Estimates, from a fitted model

# ML-estimated formation energy [eV/at.]; ML-estimated coefficient of thermal conductivity [W m⁻¹ K⁻¹]; ML-estimated highest phonon frequency [wavenumbers]
NiZnTi2 is -0.30 19.6 286
BaLi₆O₄ is -2.20 3.31 618
CuGa₂Zn is -0.13 71 239
HfLi₂O₃ [C2/c, No. 15] is -3.08 3.75 697
K₂S₂Tl is -0.96 1.00 281
TbAlBiBr3Cl6 is -1.65 0.455 438
Ga₂NiRh is -0.60 23.0 231
Hf₁.₆Ti₀.₄N₂O [P1, No. 1] is -2.35 3.89 808
BeTe₂Zn is -0.51 11.4 464
PY₃ is -0.93 2.00 272
CaP2 is -0.87 2.90 445
PRb₇Se₆ is -1.19 0.59 364
CP is 0.12 96 1037
GdRu [Pm-3m] is -0.31 32.0 186
H₃In₂O₉V₃ is -1.98 4.91 1636
Ta0.97P0.03N0.927 is -1.19 51 663
Cl₆TiZn is -1.61 1.08 382
Co₃La is -0.10 9.2 267
BiCu₃Te₃ is -0.17 0.68 179
BLiS₂ is -0.98 9.0 749
WB6O12 is -2.47 4.62 1683
K2GeO3 is -2.08 2.52 791
Ag₂F₅Yb is -2.65 1.31 483
V3Bi is -0.06 5.4 292